Crystal	Symmetry	Functional	Result
LiAg$_{4}$IO$_{6}$	C2/m	ML-r²SCAN with spin–orbit coupling	energy separation of the spin-split conduction bands 0.0 meV
Pd$_{6}$TiCa	P4/mmm	ML-r2SCAN	single-crystal elastic constant C66 75.8 GPa